# A fitted model's guesses

According to ML-r²SCAN+rVV10, Cu2SeS in P-4m2, No. 115 has a shear modulus of 15.6 GPa.
At the ML-r²SCAN+rVV10 level, Pt(001) on LaAlO3(10−14) (rhombohedral perovskite structure) (remark: this method failed a lab check) shows an interface separation energy of 1.52 J/m².